(100)-oriented Ge₃Li₂V₂ surface (space group Cmcm, No. 63) by ML-r²SCAN -> work function φ 3.89 eV
O₇Ta₂Zr (space group C2/m, No. 12) by ML-r²SCAN -> r2SCAN electronic dielectric constant 4.50
(0001)-oriented LuS₂Tl surface (space group R3̄m, No. 166), from the bulk band edges by ML-r²SCAN+rVV10 -> valence band maximum below the vacuum level 3.85 eV
(100)-oriented RbS₃Si surface (space group P1̄, No. 2) by ML-r²SCAN+rVV10 -> valence band maximum below the vacuum level 5.11 eV